Values estimated by a neural network for known or invented materials (not first-principles results).

When LiRh6In5 in C2/m is calculated with ML-r²SCAN, the worst-axis resistivity scaling figure of merit ρ$_0$ × λ is 23.3 ×10⁻¹⁶ Ω m².